# A fitted model's guesses for possibly hypothetical materials (not calculations)

With ML-r2SCAN, we obtain for a Mn<sub>3</sub>Mo electrode on a-HfO<sub>2</sub> (remark: a learned potential made the glass; this method failed a lab check) a Φ<sub>m</sub>,eff of 3.97 eV. Calculations on a crystalline Ti<sub>3</sub>Zr electrode on a-ZrO<sub>2</sub> with ML-r2SCAN (remark: a learned potential made the glass; this method failed a lab check) yield a Φ<sub>m</sub>,eff of 3.56 eV. Calculations on a Rh<sub>3</sub>Pd electrode on a-HfSiO<sub>4</sub> with ML-r2SCAN (remark: a learned potential made the glass; this method failed a lab check) yield a Φ<sub>m</sub>,eff of 4.99 eV. Calculations on a crystalline Ta<sub>3</sub>MoN<sub>4</sub> electrode on a-Al<sub>2</sub>O<sub>3</sub> with ML-r2SCAN (remark: a learned potential made the glass; this method failed a lab check) yield a Φ<sub>m</sub>,eff of 5.09 eV. With ML-r2SCAN, we obtain for Ca3Si on amorphous HfO2 (remark: a learned potential made the glass; this method failed a lab check) a Φ<sub>m</sub>,eff of 3.22 eV. Calculations on a CaOs electrode on a-HfO<sub>2</sub> with ML-r2SCAN (remark: a learned potential made the glass; this method failed a lab check) yield a Φ<sub>m</sub>,eff of 3.30 eV. Calculations on a Ta<sub>3</sub>Bi electrode on a-SiO<sub>2</sub> with ML-r2SCAN (remark: a learned potential made the glass; this method failed a lab check) yield a Φ<sub>m</sub>,eff of 4.24 eV. With ML-r2SCAN, we obtain for a crystalline ZrC electrode on a-HfSiO<sub>4</sub> (remark: a learned potential made the glass; this method failed a lab check) a Φ<sub>m</sub>,eff of 4.57 eV. Calculations on a crystalline Ni<sub>3</sub>Al electrode on a-Al<sub>2</sub>O<sub>3</sub>, with 7 interfacial O atoms per nm² with ML-r2SCAN (remark: a learned potential made the glass; this method failed a lab check) yield a Φ<sub>m</sub>,eff of 5.50 eV. Calculations on a crystalline Ni<sub>3</sub>Al electrode on a-HfO<sub>2</sub>, with 4.5 interfacial O atoms per nm² with ML-r2SCAN (remark: a learned potential made the glass; this method failed a lab check) yield a Φ<sub>m</sub>,eff of 4.83 eV. Calculations on a MoSi electrode on a-ZrO<sub>2</sub> with ML-r2SCAN (remark: a learned potential made the glass; this method failed a lab check) yield a Φ<sub>m</sub>,eff of 4.10 eV. Calculations on a HfOs electrode on a-Al<sub>2</sub>O<sub>3</sub> with ML-r2SCAN (remark: a learned potential made the glass; this method failed a lab check) yield a Φ<sub>m</sub>,eff of 3.75 eV. With ML-r2SCAN, we obtain for an IrBe electrode on a-HfO<sub>2</sub> (remark: a learned potential made the glass; this method failed a lab check) a Φ<sub>m</sub>,eff of 4.16 eV. With ML-r2SCAN, we obtain for a BeMn electrode on a-HfO<sub>2</sub> (remark: a learned potential made the glass; this method failed a lab check) a Φ<sub>m</sub>,eff of 3.69 eV. Calculations on Sr3Ni on amorphous HfSiO4 with ML-r2SCAN (remark: a learned potential made the glass; this method failed a lab check) yield a Φ<sub>m</sub>,eff of 3.65 eV. With ML-r2SCAN, we obtain for an O<sub>3</sub>Al electrode on a-Al<sub>2</sub>O<sub>3</sub> (remark: a learned potential made the glass; this method failed a lab check) a Φ<sub>m</sub>,eff of 4.34 eV.